# Surrogate-model predictions for possibly hypothetical materials (not first-principles results)

Calculations on monoclinic Sc6BiAs2P3 (space group C2/m, #12) with ML-r2SCAN+D4 yield a bulk modulus K of 91 GPa. With ML-r2SCAN meta-GGA, we obtain for tetragonal SrMg2Hf2O7 (space group I4/mmm, #139) a bulk modulus K of 167 GPa. With ML-r2SCAN meta-GGA, we obtain for tetragonal Pd2RhSe2 (space group I4_1/amd, #141) a bulk modulus K of 119 GPa. Calculations on tetragonal Be5Zn7AsP7 (space group P-4m2, #115) with ML-r2SCAN+rVV10 yield a bulk modulus K of 87 GPa.